# Neural-network predictions for possibly hypothetical materials (not simulated directly)

Task: estimate the ML-HSE06 result for the (100) face of Nd3Au3Sb4 in I-43d (from the bulk band edges) (remark: 4f levels left out).
Answer: ionization potential (IP) 4.5 eV

Task: estimate the ML-HSE06 result for the (001) face of BiLaO3 in Pcca (from the bulk band edges).
Answer: ionization potential (IP) 5.6 eV

Q: What does ML-HSE06 give for the (100) surface of NiAuF5 in C2/c (from the bulk band edges)?
A: The ionization potential (IP) is 9.4 eV.

Q: What does ML-HSE06 give for the (101) face of ZnNiPdO4 in Imma (from the bulk band edges)?
A: The ionization potential (IP) is 5.0 eV.